Machine-learning estimates, not calculations

| Compound | Symmetry | Case | Method | Remark | Result |
|---|---|---|---|---|---|
| CaF2 | Fm-3m | Al_i(-1), fluorite-type | estimated r2SCAN | - | migration barrier 0.9 eV |
| rhombohedral LaAlO3 | R-3c | complex of an In_Al substitution and substitutional sodium on the lanthanum sublattice | ML-HSE06 | shallow levels aren't counted | E_C − ε(-1/-2) 4.68 eV |